Estimates, from a fitted model

compound | ML-estimated bulk modulus K [gigapascals]
InNbTeSe7, 28.6
AlHg2F5, 49.9
NiCl2O6, 28.1
Mn2SiSe6, 43.4
MgCu2RuO6, 139
FeCaAs, 65
BAsO3, 26.0
Nb4Zn3Mn3Ge2O18, 157